Ca3BiN (space group Cmce), at 300 K
functional: ML-r2SCAN+rVV10
κL at 100 nm grain size: 2.8 W/(m·K)

YbNi₂Ge (space group P6₂22, #180)
functional: ML-DFT-r2SCAN
ε″ (interband, 1.25 eV): 28